# ML estimates for materials that may not exist

## Tl₄As₃PPb₄Br₂₄ (Cc)
ML-r²SCAN+rVV10 results
hole mass: 2.83 m_e